At the ML-r²SCAN and r²SCAN+rVV10 level, Zr<sub>2</sub>O<sub>3</sub>F<sub>2</sub> [P-1] shows a static dielectric constant of 15.6. At the ML-r2SCAN meta-GGA level, NaMg<sub>2</sub>O<sub>2</sub>I [P6<sub>2</sub>22] shows a static dielectric constant of 9.4. According to ML-r²SCANh, Mg4AlIn2BiO10 [P-1] has a static dielectric constant of 14.2. According to ML-r²SCAN and HSE06, Cs<sub>4</sub>Ni<sub>3</sub>F<sub>10</sub> [C2] has a static dielectric constant of 6.6. According to ML-r2SCAN meta-GGA, Na2Li2MgAsP [P21/c] has a static dielectric constant of 13.9. According to ML-r2SCAN meta-GGA, YNbON<sub>2</sub> [Pmc2<sub>1</sub>] has a static dielectric constant of 42.7. According to ML-r²SCAN+U, with HSE06's ε∞, Mg<sub>2</sub>MnPuO<sub>6</sub> [R3] has a static dielectric constant of 16.6. According to ML-r²SCAN+U and HSE06, Al<sub>9</sub>CoO<sub>12</sub>(BO<sub>3</sub>)<sub>2</sub> [P1] has a static dielectric constant of 7.2. According to ML-r2SCAN meta-GGA, BaSiP2 [Cmce] has a static dielectric constant of 16.2. At the ML-r²SCAN+U+rVV10 level, Ca<sub>5</sub>Mn<sub>2</sub>NiO<sub>10</sub> [Immm] shows a static dielectric constant of 19.4. At the ML-r²SCAN and r²SCAN+rVV10 level, Ag<sub>3</sub>TaSeS<sub>3</sub> [Pmmm] shows a static dielectric constant of 5.25. According to ML-r²SCAN and HSE06, Y<sub>2</sub>MgMnO<sub>6</sub> [C2/m] has a static dielectric constant of 18.0. At the ML-r²SCAN+U and HSE06 level, orthorhombic CoWO₃(BO₃) [Pmn2₁, orthorhombic] shows a static dielectric constant of 15.5. At the ML-DFT-LDA level, BaZn<sub>2</sub>(PO<sub>4</sub>)<sub>2</sub> [R-3] shows a static dielectric constant of 10.8. According to ML-r²SCANh, Al<sub>2</sub>CdHgSb<sub>2</sub>Se<sub>2</sub> [P-62m] has a static dielectric constant of 11.8. At the ML-r²SCAN and r²SCAN+rVV10 level, NaTl<sub>2</sub>YCl<sub>6</sub> [P2<sub>1</sub>/c] shows a static dielectric constant of 12.1.